Surrogate-model predictions

{"formula": "Pt(100)/ZnAs₂(100) interface", "xc": "estimated r2SCAN+rVV10", "remark": "this method failed a lab check: work of separation", "work of separation [J/m²]": 2.79}
{"formula": "Pm(0001)/IrO₂(110) interface", "xc": "estimated r2SCAN+rVV10", "work of separation [J/m²]": 5.01}
{"formula": "NdHg(111)/CoSi₂(110) interface", "xc": "estimated r2SCAN+rVV10", "work of separation [J/m²]": 2.67}
{"formula": "FePt(001)/AgAlS₂(110) interface", "xc": "estimated r2SCAN+rVV10", "remark": "this method failed a lab check: work of separation", "work of separation [J/m²]": 2.22}
{"formula": "P42/mnm TaO2(101) on P-6m2 ZrTe(10-11)", "xc": "estimated r2SCAN+rVV10", "work of separation [J/m²]": 2.18}
{"formula": "Pt₃Si(111̄)/Si₂N₂O(100) interface", "xc": "estimated r2SCAN+rVV10", "remark": "this method failed a lab check: work of separation", "work of separation [J/m²]": 2.71}
{"formula": "TiB₂(0001)/hexagonal NbN(101̄0) interface", "xc": "estimated r2SCAN+rVV10", "work of separation [J/m²]": 5.25}
{"formula": "Rh(111) on SrMoO4(001) (scheelite structure)", "xc": "estimated r2SCAN+rVV10", "remark": "this method failed a lab check: a work of adhesion's change between two substrates", "work of separation [J/m²]": 0.95}
{"formula": "TaB₂(0001)/NbAs₂(201̄) interface", "xc": "estimated r2SCAN+rVV10", "work of separation [J/m²]": 3.85}
{"formula": "PtSe₂(0001)/InTe(111) interface", "xc": "estimated r2SCAN+rVV10", "work of separation [J/m²]": 0.48}
{"formula": "rhombohedral MoS₂(0001)/hexagonal CdSe(0001)B interface", "xc": "estimated r2SCAN+rVV10", "work of separation [J/m²]": 0.31}
{"formula": "I4/mmm In(110) on P-3m1 La2O3(0001)", "xc": "estimated r2SCAN+rVV10", "remark": "this method failed a lab check: work of separation", "work of separation [J/m²]": 0.52}